# A fitted model's guesses for materials that may not exist (not first-principles results)

[ML-r²SCAN] La6Ge8Mo2Pd15Pt (Amm2): free-carrier plasma frequency = 2.1 eV
[ML-r2SCAN+rVV10 with HSE06 band edges] single-layer WS2 on a Cu(110) electrode (remark: this method failed a lab check): φBn = 0.6 eV
[ML-r2SCAN+rVV10] La3YZn2Si2As8 (P3m1): B0 = 70 GPa
[ML-r2SCAN+D3] As–Te–S glass (51 at.% As, 40 at.% Te and 9 at.% S) (remark: a learned potential made the glass): estimated band gap (tail states excluded) = 1.1 eV
[ML-r²SCAN] Y(HCO2)3 (R3m): formation energy = -1.6 eV atom⁻¹
[ML-r²SCAN] amorphous SiO2/HfO2 with a mixed-oxide dipole layer (50% Tm, 50% Pr) (remark: a learned potential made the glass; this method failed a lab check; the HfO2 is largely crystalline): ΔVth = -0.44 V
[ML-r²SCAN] BaAcMnS4 (Cmcm), Ac and S on each other's sites, charge: 0: antisite pair formation energy (nearby sites) = 5.7 eV
[ML-GGA-PBEsol] TiNiAs2 (10-12) (P-3m1): work function = 4.7 eV
[ML-r²SCAN] V2ReC (10-10) (P63/mmc): r2SCAN-calculated adsorption energy E_ads for OH = -1.6 eV
[ML-r²SCAN] Ta2WMo2O14 (R-3m), (01-15) surface: valence band maximum below the vacuum level = 8.3 eV
[ML-r2SCAN+rVV10] Ge–Se–S glass (7 at.% Ge, 82 at.% Se and 11 at.% S) (remark: a learned potential made the glass): elastic modulus = 12 GPa
[ML-r2SCAN+rVV10] Y3BiS6 (0 1 2) (P21/m): surface energy = 0.7 J/m^2